* CdAlAsSe (space group R3m), Bi_{Se} defect, in the growth limit that most favours this defect: ML-r2SCAN+rVV10 with HSE06 band edges (remark: further charges may be stable) formation energy ΔE_f with the Fermi level at the center of the bandgap 1.61 eV